Surrogate-model predictions

crystal, symmetry, system, functional, remark, result
Nb, -, "Ba_Nb + V_Nb complex, bcc", ML-r2SCAN, -, migration enthalpy 1.49 eV
wurtzite AlN, -, Te on N's site next to interstitial Li, ML-predicted HSE06, -, complex binding energy for total charge +3 -0.64 eV
A-La2O3, -, W at a La site beside F on the O site, ML-HSE06, shallow levels aren't counted, +4/+3 thermodynamic level (from VBM) 2.65 eV
β-Ga2O3, C2/m, nearest-neighbour configuration of the Fe_Ga substitutional defect and C substituting for O, surrogate HSE06, -, charge-conserving binding energy for C_O(+3) + Fe_Ga(0) → C_O–Fe_Ga(+3) 0.77 eV
cubic CdTe, -, single Sn atom replacing Cd paired with the Ga-on-Cd substitution at nearest-neighbour distance, ML-HSE06, -, "complex binding energy, Ga_Cd(+1) + Sn_Cd(0) → Ga_Cd–Sn_Cd(+1) 0.17 eV"
zinc-blende GaAs, -, first-neighbour pair formed by interstitial Li and the S-on-As substitution, ML-predicted HSE06, -, energy gain upon S_As(+1) + Li_i(+1) + 2 e⁻ → S_As–Li_i(0) -0.03 eV
alpha-Al2O3, R-3c, Be on Al's site next to Si on Al's site, surrogate HSE06, shallow levels aren't counted, transition level above valence band (0/-2) 7.36 eV
InGaZnO4, P2/m, "Nb_Zn substitutional defect next to F on the O sublattice, an ordered alloy", estimated HSE06, -, binding energy (positive if they attract) (F_O(+1) + Nb_Zn(+2) → F_O–Nb_Zn(+3)) -0.7 eV